Within ML-r2SCAN+rVV10 with HSE06 band edges, the TaSe2–WSi2N4 monolayer interface (remark: this method failed a lab check) is found to have an n-type SBH of 2.33 eV.
Within ML-r2SCAN+rVV10 with HSE06 band edges, the Sb(01-12)–GaSe monolayer interface (remark: this method failed a lab check) is found to have an n-type SBH of 0.86 eV.
Within ML-r2SCAN+rVV10 with HSE06 band edges, the RuAl(110)–SnSe monolayer interface (remark: this method failed a lab check) is found to have an n-type SBH of 0.69 eV.
the MoSi2(110)–MoSe2 monolayer interface was studied in ML-r2SCAN+rVV10 with HSE06 band edges (remark: this method failed a lab check), where its n-type SBH equals 0.55 eV.